Compound	Symmetry	Theory	Plasma frequency [eV]
SrRh$_{2}$Ge$_{2}$	Fddd	ML-r²SCAN	2.86
Mn$_{3}$Al$_{5}$	Cmmm	ML-r²SCAN	3.14
SrMgMnBe$_{2}$Ni$_{4}$	R$\bar{3}$m	ML-r²SCAN	3.57
YMnAl2	Pnma	ML-r²SCAN	1.96